{"compound": "Cs2KBiCl6 (cesium potassium bismuth chloride)", "space_group": "P21/c, no. 14", "method": "ML-r2SCAN+rVV10", "conduction-band effective mass [m₀]": 1.33}
{"compound": "Ac3N8P2Pa", "space_group": "P-3m1, no. 164", "method": "ML-HSE06 with spin-orbit coupling where it matters, over all directions", "conduction-band effective mass [m₀]": 5.8}
{"compound": "Ge10I2OSe3", "space_group": "P-1, no. 2", "method": "ML-r2SCAN+rVV10", "conduction-band effective mass [m₀]": 0.29}
{"compound": "SnPbO3", "space_group": "P2/c", "method": "ML-r2SCAN+U", "conduction-band effective mass [m₀]": 0.58}
{"compound": "CsTlVS3 (cesium thallium vanadium sulfide)", "space_group": "P-1, no. 2", "method": "ML-r2SCAN+rVV10", "conduction-band effective mass [m₀]": 4.6}
{"compound": "Cu2ScAlO4 (copper scandium aluminum oxide)", "space_group": "C2/c, no. 15", "method": "ML-DFT-r2SCAN", "conduction-band effective mass [m₀]": 0.81}
{"compound": "AgMgCoF6", "space_group": "P-31c", "method": "ML-r2SCAN+U", "conduction-band effective mass [m₀]": 25.2}
{"compound": "Ga4OS7Sb2", "space_group": "P1, no. 1", "method": "ML-DFT-r2SCAN", "conduction-band effective mass [m₀]": 0.80}
{"compound": "K6Cl5F", "space_group": "C2/m", "method": "ML-r2SCAN+rVV10", "conduction-band effective mass [m₀]": 0.47}
{"compound": "Tl2PbS3 (thallium lead sulfide)", "space_group": "C2/m, no. 12", "method": "ML-DFT-r2SCAN", "conduction-band effective mass [m₀]": 0.33}
{"compound": "I6Li2Se", "space_group": "R-3, no. 148", "method": "ML-r2SCAN+rVV10", "conduction-band effective mass [m₀]": 1.41}
{"compound": "TlMnCr2O8 (thallium manganese chromium oxide)", "space_group": "C2/m, no. 12", "method": "ML-r2SCAN+U", "conduction-band effective mass [m₀]": 3.9}
{"compound": "Ho2AgScSe5 (holmium silver scandium selenide)", "space_group": "Cmc21, no. 36", "method": "ML-r2SCAN+rVV10", "conduction-band effective mass [m₀]": 0.71}
{"compound": "NaGe (sodium germanide)", "space_group": "C2/c, no. 15", "method": "ML-DFT-r2SCAN", "conduction-band effective mass [m₀]": 0.34}
{"compound": "Sr2Ga2S5 (strontium gallium sulfide)", "space_group": "Cm, no. 8", "method": "ML-r2SCAN+rVV10", "conduction-band effective mass [m₀]": 0.41}
{"compound": "CdCl2O2PbSr", "space_group": "P1, no. 1", "method": "ML-DFT-r2SCAN", "conduction-band effective mass [m₀]": 1.04}
{"compound": "ordered YTe0.5S1.5", "space_group": "Pm, no. 6", "method": "ML-r2SCAN+rVV10", "conduction-band effective mass [m₀]": 0.35}
{"compound": "Er2Cd2GeO7", "space_group": "P-421m", "method": "ML-DFT-r2SCAN", "conduction-band effective mass [m₀]": 0.37}
{"compound": "KLiW4O13", "space_group": "P-3", "method": "ML-r2SCAN+rVV10", "conduction-band effective mass [m₀]": 2.01}
{"compound": "Cs2RbTaTe4 (cesium rubidium tantalum telluride)", "space_group": "I-42m, no. 121", "method": "ML-r2SCAN+rVV10", "conduction-band effective mass [m₀]": 0.85}
{"compound": "C13H7Cl2P2O2", "space_group": "P-1, no. 2", "method": "ML-r2SCAN+rVV10", "conduction-band effective mass [m₀]": 5.6}
{"compound": "Ba2VF6 (barium vanadium fluoride)", "space_group": "P21/c, no. 14", "method": "ML-r2SCAN+U", "conduction-band effective mass [m₀]": 0.58}
{"compound": "CaMnH3 (calcium manganese hydride)", "space_group": "Pm-3m, no. 221", "method": "ML-DFT-r2SCAN", "conduction-band effective mass [m₀]": 0.88}
{"compound": "BrF3FrRb", "space_group": "P-1, no. 2", "method": "ML-DFT-r2SCAN", "conduction-band effective mass [m₀]": 2.56}
{"compound": "MgFeSiO5", "space_group": "C2/c", "method": "ML-r2SCAN+U", "conduction-band effective mass [m₀]": 1.89}
{"compound": "α-MgO4S", "method": "ML-HSE06 with spin-orbit coupling where it matters, over all directions", "conduction-band effective mass [m₀]": 0.49}
{"compound": "Ge3MoO18Sn3W2", "space_group": "P42/mnm, no. 136", "method": "ML-r2SCAN+U", "conduction-band effective mass [m₀]": 4.0}
{"compound": "BaYNiO4 (barium yttrium nickel oxide)", "space_group": "P21/c, no. 14", "method": "ML-r2SCAN+U", "conduction-band effective mass [m₀]": 1.65}
{"compound": "CsNp3RbS8Sr", "space_group": "C2, no. 5", "method": "ML-r2SCAN+rVV10", "conduction-band effective mass [m₀]": 9.4}
{"compound": "SrNa6F8 (strontium sodium fluoride)", "space_group": "P21/c, no. 14", "method": "ML-DFT-r2SCAN", "conduction-band effective mass [m₀]": 0.57}
{"compound": "Sr2CaF6 (strontium calcium fluoride)", "space_group": "Cmce, no. 64", "method": "ML-DFT-r2SCAN", "conduction-band effective mass [m₀]": 0.57}
{"compound": "C10H9BrN2O6", "space_group": "P-1, no. 2", "method": "ML-r2SCAN+rVV10", "conduction-band effective mass [m₀]": 7.8}